Machine-learning estimates, not calculations

Calculations on the Ni interstitial with charge +1 in zinc-blende InP with ML-HSE06 yield a migration enthalpy of 0.48 eV. Calculations on Ti-site Zn with an adjacent Ti vacancy [-6] in anatase TiO2 with estimated r2SCAN yield a long-range migration barrier of 2.03 eV. Calculations on Fe atom at an interstitial site in charge state +3 in GaAs (zinc-blende) with surrogate HSE06 yield a migration barrier of 0.94 eV. With ML-r2SCAN, we obtain for the Ga_N–V_N complex in charge state +1 in Si2N2O [Cmc21] (orthorhombic) a long-range migration barrier of 3.96 eV. With ML-r2SCAN, we obtain for diffusing Co interstitials with charge +2 in cuprite Cu2O a migration energy of 0.55 eV. Calculations on the +3 state of Ta_int in hexagonal La2O3 with estimated HSE06 yield a migration barrier of 1.64 eV. With ML-r2SCAN, we obtain for Co_i^0 in CdTe [F-43m] (zinc-blende) a migration barrier of 0.34 eV. With ML-r2SCAN, we obtain for Ni atom at an interstitial site with charge +2 in MoS2 [P63/mmc] (bulk 2H) a kinetic barrier to long-range diffusion of 1.11 eV. Calculations on interstitial Ar diffusion in Y2O3 [Ia-3] (bixbyite, charge 0) with surrogate r2SCAN yield a rate-limiting migration barrier of 1.26 eV. With ML-predicted r2SCAN, we obtain for the -1 state of interstitially diffusing P in zinc-blende GaSb a migration enthalpy of 0.76 eV. With ML-predicted HSE06, we obtain for Si atom at an interstitial site in charge state -2 in LaAlO3 (rhombohedral) a hopping barrier for long-range diffusion of 1.32 eV. With ML-estimated HSE06, we obtain for Sn migration by the interstitial mechanism in ZrO2 [P42/nmc] (tetragonal, charge +4) an energy barrier for diffusion (excluding formation) of 2.49 eV. With ML-predicted r2SCAN, we obtain for the +2 state of Ge_B–V_B pair in BAs (zinc-blende) a migration barrier of 4.19 eV. With surrogate HSE06, we obtain for the Br interstitial carrying total charge -1 in silicon a migration barrier of 1.13 eV. Calculations on migration of interstitial ruthenium in SiC [F-43m] (3C, charge 0) with estimated r2SCAN yield a migration enthalpy of 2.14 eV. With ML-predicted r2SCAN, we obtain for substitutional Ta on the Zn sublattice diffusing with a Zn vacancy carrying total charge 0 in zinc-blende ZnS an energy barrier for diffusion (excluding formation) of 1.63 eV. With ML-HSE06, we obtain for As hopping via vacancies in MgO [Fm-3m] (rock-salt, on O's site, paired with a vacancy of O, charge +1) an activation energy for migration of 2.93 eV. With estimated r2SCAN, we obtain for C migration by the vacancy mechanism in GeO2 [P42/mnm] (rutile, on O's site, paired with a vacancy of O, charge -2) a rate-limiting migration barrier of 3.61 eV. With ML-estimated r2SCAN, we obtain for the N interstitial with charge -1 in bixbyite In2O3 a migration barrier of 1.68 eV. With ML-estimated r2SCAN, we obtain for interstitial Sn in the +2 charge state in Al2O3 [C2/m] (θ-phase) a hopping barrier for long-range diffusion of 1.23 eV. With surrogate r2SCAN, we obtain for Zr atom at an interstitial site carrying total charge +4 in diamond a migration barrier of 2.59 eV. With surrogate r2SCAN, we obtain for Cr_int [+3] in HfZrO4 [Pc] (ordered ferroelectric) a rate-limiting migration barrier of 2.7 eV. With ML-estimated r2SCAN, we obtain for the 0 state of interstitially diffusing Se in ZrSiO4 [I41/amd] (zircon-type) a migration barrier of 0.39 eV. Calculations on diffusing Si interstitials in charge state +2 in bulk 2H-WS2 with ML-r2SCAN yield a kinetic barrier to long-range diffusion of 1.28 eV.